ML estimates for possibly hypothetical materials

ML-r²SCAN+U predicts that PtTaO4 in Cmmm has a predicted electronic band gap of 0.0 eV.
ML-r²SCAN predicts that the (112) surface of TmPdAs in Pnma has a vacuum work function of 3.9 eV.
ML-r²SCAN predicts that Sr2GaGeN in P21/m has an ε(0) of 22.
ML-r²SCAN+rVV10 predicts that Ga3Te3PS3 in Pbcn (remark: without LO-TO splitting) has a maximum zone-center phonon frequency (no LO-TO splitting) of 469 cm⁻¹.
an ML model of the bands' velocities (r²SCAN, with PBEsol's spin-orbit correction) predicts that Au$_3$CuZr$_8$ in I4/mmm has a Drude plasma frequency calculated with r2SCAN of 3.2 eV.
ML-r²SCAN+rVV10 gives the (201) surface of GaAlSeS in P2$_1$3 a surface energy γ of 0.5 J/m^2.
ML-r²SCAN with HSE06 band edges gives Li on Zn's site in CuZn2CrS4 in I-42m (in the growth that favours it most) (remark: further charges may be stable) a formation energy ΔE$_f$ with the Fermi level at the center of the bandgap of 0.1 eV.
ML-r²SCAN+rVV10 predicts that R-3c Al2O3(0001) on Fddd TiSi2(001), fit 3 (remark: this method failed a lab check) has a work of separation (WoS) of 1.6 J/m^2.